Rough figures, taken from calculations and perturbed at random

Q: What does approximate HSE06 give for diffusing H interstitials carrying total charge +1 in La2O3 [P-3m1] (hexagonal)?
A: The migration enthalpy (within the (0 0 1) plane) is 0.62 eV.

Task: estimate the approximate HSE06 result for Zn interstitial, q = 0 in BN [P63/mmc] (hexagonal).
Answer: kinetic barrier to long-range diffusion (within the (0 0 1) plane) 0.18 eV

Task: estimate the approximate r2SCAN result for Na migration by the interstitial mechanism in InGaZnO4 [P2/m] (ordered crystalline, charge +1).
Answer: long-range migration barrier (along [0 1 0]) 0.75 eV

Q: What does approximate r2SCAN give for Cr_int in charge state +1 in SiGe [F-43m] (ordered zinc-blende, unpaired electrons: 5)?
A: The activation energy for migration (in all three dimensions) is 0.31 eV.

Task: estimate the approximate HSE06 result for Ni on interstitial sites, q = 0 in GaSb (zinc-blende).
Answer: activation energy for migration (in all three dimensions) 0.06 eV

Q: What does approximate r2SCAN give for the Ca interstitial carrying total charge +2 in GaN (wurtzite)?
A: The migration barrier (within the (0 0 1) plane) is 1.34 eV.

Task: estimate the approximate r2SCAN result for the +2 state of Ni(i) in AlN (wurtzite, unpaired electrons: 2).
Answer: migration enthalpy (within the (0 0 1) plane) 1.53 eV

Task: estimate the approximate r2SCAN result for interstitially diffusing C carrying total charge +4 in SrTiO3 (tetragonal).
Answer: migration energy (in all three dimensions) 2.34 eV

Q: What does approximate r2SCAN give for Ti hopping via vacancies in TaN [P-6m2] (WC-type, on Ta's site, paired with a vacancy of Ta)?
A: The migration barrier (within the (0 0 1) plane) is 3.29 eV.

Task: estimate the approximate HSE06 result for Ge atom at an interstitial site in the +4 charge state in 3C-SiC.
Answer: long-range migration barrier (in all three dimensions) 4.34 eV

Task: estimate the approximate HSE06 result for mobile interstitial Fe with charge +1 in MoS2 (bulk 2H, unpaired electrons: 3).
Answer: long-range migration barrier (within the (0 0 1) plane) 0.8 eV

Task: estimate the approximate r2SCAN result for Al migration by the interstitial mechanism in InGaAs2 [P-4m2] (ordered zinc-blende, charge +3).
Answer: migration barrier (within the (0 0 1) plane) 1.19 eV